Compound, Space group, Case, Functional, Remark, Result
ScTlTe3, Cmc21, -, ML-HSE06+D3, -, predicted bandgap 0.60 eV
Ca2Ni2Zn, Immm, -, ML-DFT (r2SCAN), -, formation energy -0.19 eV atom⁻¹
P63/mmc Sm(0001) on F-43m CuI(110), -, -, ML-r2SCAN+rVV10 with HSE06 band edges, this method failed a lab check; 4f levels left out, Φ_Bn 1.08 eV
Li6Gd2GeO14, R-3, -, ML-r2SCAN+rVV10, -, "directionally averaged lattice thermal conductivity κ_l at 300 K for a monoisotopic composition (Peierls–Boltzmann equation, r2SCAN) 3.3 W/m-K"
magnesium dichloride, R-3m, -, ML-DFT (r2SCAN), -, shear modulus μ 10.0 GPa
a-Sc0.7Sn0.3O1.2N0.3 in contact with GaN, -, -, ML-r2SCAN with hybrid band edges, a learned potential made the glass; this method failed a lab check, electron injection barrier 0.34 eV
YAu/AlSb (110), -, -, ML-DFT (r2SCAN), -, γ_int -0.02 J/m²
Rb2US4, I4/mmm, (101) facet, ML-r2SCAN+rVV10, -, specific surface energy 0.34 J/m²
BaCa3InO8, Pm, -, ML-hybrid DFT (HSE06), -, predicted bandgap 2.49 eV
Ag (001)/CaWO4 (112) interface, -, -, ML-r2SCAN+rVV10 with HSE06 band edges, -, Φ_Bn 1.19 eV
YMn2Ge2, P4/nmm, (100) surface, ML-DFT (r2SCAN), -, specific surface energy 1.31 J/m²
"amorphous BaO–Bi2O3 (67.5 mol% BaO, 32.5 mol% Bi2O3)", -, -, ML-r2SCAN with HSE06's shift, a learned potential made the glass; this method failed a lab check, predicted optical band gap E_g from the Tauc plot 3.12 eV
a-SiO2/a-HfO2 heterostructure with a ternary oxide interlayer of 75 cation% V and 25 cation% Ba, -, -, ML-DFT (r2SCAN), a learned potential made the glass; this method failed a lab check; the HfO2 is largely crystalline, ΔV_th -0.594 V
cubic trimagnesium diphosphide, -, C_P, ML-hybrid DFT (HSE06), further charges may be stable, (+1/0) charge transition level above the VBM 0.22 eV
Sn3AsSe6, P21/m, (30-1) facet, an ML model of the study of adsorption in HSE06+D4 (starting from r2SCAN+rVV10's structures), -, energy of adsorption of sulfur from D4-corrected HSE06 0.32 eV
ZrSc9TaZn2CN5, P3m1, -, ML-DFT (r2SCAN), -, K_0 130 GPa
TiN(001) on Al-ended AlB2(0001) (aluminium diboride structure), -, -, ML-r2SCAN+rVV10, this method failed a lab check, work of separation 1.56 J/m²
amorphous Zr89Si11 (at.%), -, -, ML-DFT (r2SCAN), a learned potential made the glass, formation energy per atom (E_form) -0.10 eV atom⁻¹
V2Sn7Ge3B4C4, P-3m1, -, ML-DFT (r2SCAN), -, formation energy -0.09 eV atom⁻¹
YSc8TiTe17, Pnma, -, ML-hybrid DFT (HSE06), -, predicted bandgap 0.00 eV
KLiPuS3, Cmcm, -, ML-r2SCAN+rVV10, -, shear modulus μ 19.8 GPa
Fm-3m NaI(100) on F-43m GaSb(100), -, -, ML-r2SCAN+rVV10 with HSE06 band edges, -, valence band lineup (NaI measured from GaSb) -2.50 eV
Zn4Ga3Ta, C2/m, -, ML-DFT (r2SCAN), -, intraband plasma frequency 5.13 eV
InGa3N4, P-43m, O on N's site, ML-hybrid DFT (HSE06), further charges may be stable, (+1/0) charge transition level above the VBM 2.14 eV
V (110)/ScPO4 (100) interface, -, -, ML-r2SCAN+rVV10 with HSE06 band edges, -, Φ_Bn 1.91 eV
Pt5Ga3/SiGe (001), -, -, ML-DFT (r2SCAN), -, γ_int -0.07 J/m²
C11H11NaN2O3Te, P-1, -, ML-r2SCAN+rVV10, -, valence-band hole effective mass 5.7 m0
CePd3Ga8, R-3m, (0001) facet, ML-DFT (r2SCAN), -, work function Φ 4.09 eV
Hf4Zn3Ga, Pmmm, -, ML-DFT (r2SCAN), -, K_0 123 GPa
FrRbTeF6, P3, -, ML-DFT (r2SCAN), -, electron effective mass m* 2.35 m0
ScMnGa2Se2, Pmmm, (100) facet, ML-r2SCAN+rVV10, -, specific surface energy 0.58 J/m²
a-ZrO2 with a crystalline IrNb metal gate, -, -, ML-DFT (r2SCAN), a learned potential made the glass, rigid work of separation 4.03 J/m²